Output of a DFT surrogate (not first-principles results).

TaMoN(001) deposited on PtIn₂(111) | ML-r²SCAN+rVV10 (remark: this method failed a lab check) | work per unit area to separate the interface into two free surfaces: 1.29 J m-2
Pnma IrSi(010) on Cmc21 Si2N2O(110) | ML-r²SCAN+rVV10 (remark: this method failed a lab check) | work per unit area to separate the interface into two free surfaces: 2.22 J m-2
P63/mmc WS2(0001) on P63mc InN(10-10) | ML-r²SCAN+rVV10 (remark: this method failed a lab check) | work per unit area to separate the interface into two free surfaces: 0.47 J m-2
Li₂PdO₂(011) deposited on HfS₂(0001) | ML-r²SCAN+rVV10 (remark: this method failed a lab check) | work per unit area to separate the interface into two free surfaces: 0.47 J m-2
PrCd(100) deposited on PtIn₂(111) | ML-r²SCAN+rVV10 (remark: this method failed a lab check) | work per unit area to separate the interface into two free surfaces: 2.27 J m-2
Y₃Ge₅(011) deposited on t-HfO₂(100), coincidence cell 4 | ML-r²SCAN+rVV10 (remark: this method failed a lab check) | work per unit area to separate the interface into two free surfaces: 1.37 J m-2
Si₃Ge(112) [diamond structure (110)] deposited on Sr₂SnS₄(100) | ML-r²SCAN+rVV10 (remark: this method failed a lab check) | work per unit area to separate the interface into two free surfaces: 0.95 J m-2
CoPt(101) deposited on Bi₂Te₂S(0001) | ML-r²SCAN+rVV10 (remark: this method failed a lab check) | work per unit area to separate the interface into two free surfaces: 1.11 J m-2